A machine-learned model estimated all of the following values to approximate the stated functional; they are not calculations or measurements. Some random noise has been added.

The short answer is that the ML-estimated DFT (r2SCAN) minimum segregation energy (interface minus semiconductor interior, at the most favourable site) for arsenic on a host lattice site placed at the Ni3Si-on-Ge(111) interface (remark: an idealized interface) is -0.9 eV.
Property: association energy (positive if bound) for neutral pair from neutral constituents; system: interstitial Al next to interstitial Au in ceria (CeO$_2$); ML-estimated hybrid DFT (HSE06) value: 2.1 eV.
The short answer is that the ML-estimated hybrid DFT (HSE06) E_bind (neutral defects, isolated defects minus complex) for W on La's site next to interstitial N in hexagonal La2O3 (P-3m1) is about 3.39 eV.
We report the ML-estimated r²SCAN+rVV10 relaxed work of adhesion for RuAl(110) in contact with orthorhombic perovskite-structured YAlO3(100) across an interface containing 5.3e14 atoms/cm² of sulfur (remark: this method failed a lab check: a work of adhesion's change between two substrates) as about 0.7 J/m^2.
For reference, the ML-estimated hybrid DFT (HSE06) association energy (neutral pair from neutral constituents, energy cost of separating the pair) for bromine on the arsenic site neighboring an interstitial oxygen atom in CuAu-I ordered In0.5Ga0.5As (P-4m2, an ordered alloy) is 0.9 eV.
In ML-estimated DFT (r2SCAN), the dopant segregation energy (positive if the dopant prefers the semiconductor interior to every interface site) associated with an interstitial nitrogen atom at the junction of ZrH (relaxed from COD 1540981) and Si(110) (remark: an idealized interface) is -3.33 eV.
Modelling B-type pentoxide-structured Nb2O5(111) covered first with 1/2 ML of chlorine and then with Os(0001) (remark: this method failed a lab check: a work of adhesion's change between two substrates) with ML-estimated r²SCAN+rVV10, one finds that the relaxed separation energy per unit area is 0.47 J/m^2.
This section concerns an overlayer of V(110) on fluorite-structured PbF2(111) with 4.4 aluminum atoms per square nanometre at the buried interface (remark: this method failed a lab check: a work of adhesion's change between two substrates), whose relaxed separation work in ML-estimated r²SCAN+rVV10 is 1.73 J/m^2.
